Learned estimates of DFT results for known or invented materials (not calculations)

Within ML-r2SCAN, Nb2ZnAg3 (space group P6/mmm, No. 191) is found to have a formation energy of 0.15 eV/atom. CaLaCoTcO6 (space group Pc, No. 7) was studied in ML-r2SCAN+U, where its formation energy equals -2.57 eV/atom. Nd2Zr5W2C4N3 (space group P-6m2, No. 187) was studied in ML-r2SCAN, where its formation energy equals -1.08 eV/atom. Within ML-r2SCAN, BaZnCr2O8 (space group R-3, No. 148) is found to have a formation energy of -2.15 eV/atom. LiYOSe (space group P4/nmm, No. 129) was studied in ML-r2SCAN, where its formation energy equals -2.65 eV/atom. Within ML-r2SCAN, Ga4Si (space group Pmma) is found to have a formation energy of 0.13 eV/atom. Ca3Ni3Ge (space group Cmcm) was studied in ML-r2SCAN, where its formation energy equals -0.30 eV/atom. Within ML-r2SCAN, Sc20Tl6Rh3O11 (space group P-3m1, No. 164) is found to have a formation energy of -2.02 eV/atom. Within ML-r2SCAN, BiZr3N2 (space group C2/m, No. 12) is found to have a formation energy of -1.31 eV/atom. Within ML-r2SCAN, Zn2RuGa3 (space group P4/mmm) is found to have a formation energy of -0.08 eV/atom. cadmium germanium arsenide (space group Pna21, No. 33) was studied in ML-r2SCAN+rVV10, where its formation energy equals -0.12 eV/atom. Li7SrNi10Al12 (space group P4/nmm, No. 129) was studied in ML-r2SCAN, where its formation energy equals -0.47 eV/atom.